The numbers that follow are not calculations or measurements: all are machine-learned estimates of what the specified method would give. Some random noise has been added.

For the S2V complex in Si with Ni at an interstitial site attached (remark: all defects neutral), the interstitial trapping energy at the ML-HSE06 level of theory is 2.33 eV.
For a vacancy with one N and three Be on neighbouring lattice sites in Si, ML-HSE06 gives the cluster binding energy (isolated neutral vacancy and dopants minus the neutral cluster) as about 7.0 eV.
This section concerns a single Zr interstitial held at the dopant-decorated vacancy PV in silicon (remark: all defects neutral), whose binding energy of the added interstitial in ML-HSE06 is about 3.4 eV.
With exchange and correlation described by ML-HSE06, the pair binding energy for a defect pair in germanium with Li occupying one Ge site next to a single Cr atom replacing Ge (remark: all defects neutral) is 1.3 eV.
According to ML-HSE06, the binding energy of the added interstitial for the complex formed when an interstitial Mo atom joins the vacancy-dopant cluster N3V in Si (remark: all defects neutral) equals about 1.68 eV.
In the case of the vacancy-centred InSeV cluster in Si (remark: all defects neutral), the total binding energy from ML-HSE06 is 4.9 eV.
Our ML-HSE06 estimate of the interstitial-to-cluster binding energy for an interstitial vanadium atom added to a cluster of three Te substituted next to a vacancy in Si (remark: all defects neutral) is 1.1 eV.
According to ML-HSE06, the pair binding energy (energy of the isolated neutral defects minus that of the neutral pair) for one Zr atom in place of a host Si atom and Br on the Si sublattice on neighbouring sites in Si (Fd-3m) equals about 2.3 eV.
If ML-HSE06 is used for SiGe (F-43m) with Nb substituting for Ge sitting right next to the H_Si substitutional defect, the resulting defect-pair binding energy (all species neutral, positive for attraction) is 2.5 eV.
For reference, the ML-HSE06 defect-defect binding energy for P on the Ge sublattice immediately neighbouring Mn at an interstitial site in germanium (remark: all defects neutral) is 0.6 eV.
For the nearest-neighbour configuration of one F atom in an interstitial position and the Hf_i defect in SiGe, ordered as zinc blende (the real alloy is random) (remark: all defects neutral), we find the ML-HSE06 defect-defect binding energy to be 0.98 eV.
As for Si with substitutional F sitting right next to Ag at an interstitial site, the pairing energy (isolated neutral defects minus neutral pair, positive if bound) with ML-HSE06 comes out at 2.6 eV.
The interstitial trapping energy obtained with ML-HSE06 for an interstitial Zr atom trapped by a dopant-vacancy complex of composition P2V in silicon (remark: all defects neutral) is 3.14 eV.
Using ML-HSE06, we find that the sequential binding energy (energy with which the preformed neutral cluster holds one further neutral interstitial) for the vacancy-centred GeV cluster in silicon after capturing the Ti interstitial is about 3.3 eV.
